# Values estimated by a neural network for possibly hypothetical materials

At the ML-r2SCAN+rVV10 with HSE06 band edges level, N_Te in Ge₈Te₇Se (R3m) (in the growth that favours it most) (remark: further charges may be stable) shows a ΔHf (EF = E_VBM + Eg/2) of 2.10 eV.